# Values estimated by a neural network for possibly hypothetical materials

* L12 HfIr3(110) on tetragonal BiOF(001): ML-r²SCAN+rVV10 with HSE06 band edges (remark: this method failed a lab check) electron barrier 0.81 eV
* I4/mmm Pt2Si(100) on I4/mmm K2UO4(001): ML-r²SCAN+rVV10 with HSE06 band edges (remark: this method failed a lab check) electron barrier 2.32 eV
* cubic SrTl(111) on cubic C(111): ML-r²SCAN+rVV10 with HSE06 band edges (remark: this method failed a lab check) electron barrier 4.11 eV
* fcc Cu(111) on trigonal SiO2(10-10): ML-r²SCAN+rVV10 with HSE06 band edges (remark: this method failed a lab check) electron barrier 3.89 eV
* cubic FeNi3(100) on tetragonal PbClF(001): ML-r²SCAN+rVV10 with HSE06 band edges (remark: this method failed a lab check) electron barrier 0.99 eV
* bcc Cr(100) on perovskite LaLuO3(111): ML-r²SCAN+rVV10 with HSE06 band edges (remark: this method failed a lab check) electron barrier 2.42 eV
* Cmcm ZrSi2(010) on F-43m AlSb(100): ML-r²SCAN+rVV10 with HSE06 band edges (remark: this method failed a lab check) electron barrier 1.09 eV
* cubic LuMg(110) on cubic Li2S(111): ML-r²SCAN+rVV10 with HSE06 band edges (remark: this method failed a lab check) electron barrier 1.00 eV
* fcc Cu(111) on rhombohedral GaF3(0001), coincidence cell 2: ML-r²SCAN+rVV10 with HSE06 band edges (remark: this method failed a lab check) electron barrier 2.27 eV
* rhombohedral PdCoO2(0001) on tetragonal ZnSiAs2(100): ML-r²SCAN+rVV10 with HSE06 band edges (remark: this method failed a lab check) electron barrier 1.30 eV
* P-3m1 Ta2C(0001) on P-4m2 InGaP2(112) [zincblende (110)]: ML-r²SCAN+rVV10 with HSE06 band edges (remark: this method failed a lab check) electron barrier 0.63 eV
* MAX-phase Ti2AlN(0001) on tetragonal AgAlSe2(110): ML-r²SCAN+rVV10 with HSE06 band edges (remark: this method failed a lab check) electron barrier 0.23 eV
* rock-salt NdS(100) on rhombohedral CuInO2(01-12): ML-r²SCAN+rVV10 with HSE06 band edges (remark: this method failed a lab check; 4f levels left out) electron barrier -0.01 eV
* antiperovskite Ti3AlN(100) on cubic GeTe(111): ML-r²SCAN+rVV10 with HSE06 band edges (remark: this method failed a lab check) electron barrier 0.11 eV
* hexagonal V2AlC(0001) on rhombohedral RbLaO2(0001): ML-r²SCAN+rVV10 with HSE06 band edges (remark: this method failed a lab check) electron barrier 4.12 eV
* hexagonal Zr(0001) on hexagonal CuAlO2(11-20): ML-r²SCAN+rVV10 with HSE06 band edges (remark: this method failed a lab check) electron barrier 1.35 eV
* Pm-3m ScRh3(100) on 4H SiC(10-10): ML-r²SCAN+rVV10 with HSE06 band edges (remark: this method failed a lab check) electron barrier 1.75 eV
* Fd-3m LaPt2(111) on C2/m HgCdO2(100): ML-r²SCAN+rVV10 with HSE06 band edges (remark: this method failed a lab check) electron barrier -0.10 eV
* Fm-3m Cu(110) on P63/mmc MoS2(0001): ML-r²SCAN+rVV10 with HSE06 band edges (remark: this method failed a lab check) electron barrier 0.50 eV
* orthorhombic NbB(010) on cubic Cu3VS4(110): ML-r²SCAN+rVV10 with HSE06 band edges (remark: this method failed a lab check) electron barrier 0.65 eV
* C2/m Ta2Te3(20-1) on Fd-3m La2Zr2O7(110): ML-r²SCAN+rVV10 with HSE06 band edges (remark: this method failed a lab check) electron barrier 3.61 eV
* tetragonal NbAs(001) on cubic GeTe(100): ML-r²SCAN+rVV10 with HSE06 band edges (remark: this method failed a lab check) electron barrier 0.37 eV
* tetragonal NbAs(101) on trigonal Ge2Sb2Te5(0001): ML-r²SCAN+rVV10 with HSE06 band edges (remark: this method failed a lab check) electron barrier 0.06 eV
* cubic LaCd(100) on cubic Li2AgSb(110): ML-r²SCAN+rVV10 with HSE06 band edges (remark: this method failed a lab check) electron barrier 0.73 eV